Surrogate-model predictions

monoclinic HfO2, Cd(Hf) diffusing via V(Hf) in charge state -6; estimated HSE06; migration barrier: 2.53 eV
TiN, Sn_N with a neighbouring V_N, rock-salt; estimated r2SCAN; energy barrier for diffusion (excluding formation): 4.18 eV
GaP (F-43m), interstitial Sn diffusion, zinc-blende, charge 0; ML-predicted r2SCAN; kinetic barrier to long-range diffusion: 0.88 eV
SiC (F-43m), vacancy-mediated Hf diffusion, 3C, on Si's site, paired with a vacancy of Si, charge -2; estimated r2SCAN; rate-limiting migration barrier: 4 eV
Ge, vacancy-mediated Ga_Ge (V_Ge partner) with charge +1, diamond-cubic; estimated HSE06; migration barrier: 1.34 eV
zinc-blende InP, Ni(i) carrying total charge 0; ML-predicted r2SCAN; hopping barrier for long-range diffusion: 0.76 eV
InGaZnO4 (P2/m), migration of interstitial Te, ordered crystalline, charge +6; estimated r2SCAN; migration enthalpy: 2.5 eV
zinc-blende BAs, Ge interstitial with charge +2; estimated r2SCAN; migration enthalpy: 2 eV
ZrO2, Ru interstitial [0], monoclinic; surrogate HSE06; migration energy: 2.57 eV
Ga2O3 (C2/m), interstitial H [-1], β-phase; estimated r2SCAN; migration enthalpy: 0.95 eV
Cu2O (Pn-3m), La atom at an interstitial site carrying total charge +3, cuprite; ML-predicted r2SCAN; migration barrier: 0.83 eV
NiSi (Pnma), C hopping via vacancies, orthorhombic, on Ni's site, paired with a vacancy of Ni; ML-predicted r2SCAN; long-range migration barrier: 2.08 eV
LiTaO3, S_i in the 0 charge state, rhombohedral; ML-estimated r2SCAN; activation energy for migration: 0.72 eV
La2O3 (P-3m1), Nb migration by the interstitial mechanism, hexagonal, charge +1; ML-r2SCAN; migration barrier: 1.49 eV
Si (Fd-3m), F hopping via vacancies, diamond-cubic, on Si's site, paired with a vacancy of Si, charge 0; ML-predicted HSE06; rate-limiting migration barrier: 2.33 eV
rutile GeO2, Pt_int with charge +2; ML-predicted r2SCAN; activation energy for migration: 1.21 eV